Y6Ta3Mn3Nb2Si7 (P-4m2) / ML-DFT-r2SCAN / estimated electronic band gap 0.0 eV
Ca4Ti3Al12Zn16Cu3 (P1) / ML-DFT-r2SCAN / estimated electronic band gap 0.0 eV
Ba12AcAs3Cl6O6 (P4mm) / ML-r2SCAN+rVV10 / estimated electronic band gap 1.0 eV
Co₄BeS₅ (I4̄m2) / ML-r2SCAN+rVV10 / estimated electronic band gap 0.7 eV